Neural-network predictions for known or invented materials.

Q: What does ML-r2SCAN+U give for Cs₂ZnAs₄O₁₂ (P2₁/c)?
A: The hole effective mass along [001] is 7.3 m_0.

Task: estimate the ML-r²SCAN result for Li₃PS₃ (R3c).
Answer: hole effective mass along [001] 2.33 m_0

Task: estimate the ML-r²SCAN result for barium metatantalate (P3̄1m).
Answer: hole effective mass along [001] 1.78 m_0

Q: What does ML-r²SCAN give for Y₄Sc₂TeO₁₂ (C2/m)?
A: The hole effective mass along [001] is 3.7 m_0.

Task: estimate the ML-r2SCAN+rVV10 result for C₆H₅Ag₂BrO₅S (P2₁/c).
Answer: hole effective mass along [001] 2.13 m_0

Task: estimate the ML-r²SCAN result for YScN2 (P4/mmm).
Answer: hole effective mass along [001] 0.51 m_0

Task: estimate the ML-r2SCAN+U result for Rb₂MnO₃ (Cmcm).
Answer: hole effective mass along [001] 1.56 m_0

Task: estimate the ML-r2SCAN+U result for VSn₂Se₆O₂₄ (P3̄m1).
Answer: hole effective mass along [001] 22.0 m_0

Task: estimate the ML-r²SCAN result for Y3V2AuO10 (R-3m).
Answer: hole effective mass along [001] 9.6 m_0

Q: What does ML-r²SCAN give for RaMgCr₂O₈ (R3̄)?
A: The hole effective mass along [001] is 7.6 m_0.

Q: What does ML-r2SCAN+rVV10 give for K₂TcBr₄Cl₂ (I4/mmm)?
A: The hole effective mass along [001] is 2.06 m_0.

Q: What does ML-r2SCAN+rVV10 give for ZrPdS4 (C2/m)?
A: The hole effective mass along [001] is 0.66 m_0.

Q: What does ML-r²SCAN give for cadmium metaphosphate (P6₃/mcm)?
A: The hole effective mass along [001] is 1.48 m_0.

Task: estimate the ML-r²SCAN result for BaY3BiSb2O12 (P-1).
Answer: hole effective mass along [001] 4.6 m_0

Task: estimate the ML-r2SCAN+rVV10 result for BaCu₂H₄ (I4̄2d).
Answer: hole effective mass along [001] 1.35 m_0

Q: What does ML-r2SCAN+U give for Co₂YMoO₆ (Immm)?
A: The hole effective mass along [001] is 4.7 m_0.

Q: What does ML-r2SCAN+rVV10 give for Ge₂SeS₂ (Cc)?
A: The hole effective mass along [001] is 1.24 m_0.

Q: What does ML-r2SCAN+rVV10 give for Te13H14O7 (C2/c)?
A: The hole effective mass along [001] is 0.96 m_0.

Q: What does ML-r2SCAN+rVV10 give for Ce₂ZrTl₂Br₁₄ (P4/n)?
A: The hole effective mass along [001] is 2.96 m_0.

Q: What does ML-r2SCAN+U give for Mn₂Br₃F (C2/m)?
A: The hole effective mass along [001] is 3.6 m_0.

Q: What does ML-r2SCAN+U give for Ra2BiWO6 (Immm)?
A: The hole effective mass along [001] is 1.55 m_0.

Q: What does ML-r²SCAN give for MgZnSiO₄ (I2₁2₁2₁)?
A: The hole effective mass along [001] is 3.9 m_0.

Task: estimate the ML-r²SCAN result for K₂HgGeO₄ (I4̄).
Answer: hole effective mass along [001] 5.8 m_0

Task: estimate the ML-r2SCAN+U result for CuCr₂O₆ (Ibam).
Answer: hole effective mass along [001] 4.1 m_0